| Crystal | Space group | Case | Theory | Remark | Midgap formation energy [eV] |
|---|---|---|---|---|---|
| AuInS$_{2}$ | P2/c | antisite gold on the sulfur sublattice, at the defect's most favorable μ limit | ML-r2SCAN+rVV10 with HSE06 band edges | further charges may be stable | 1.68 |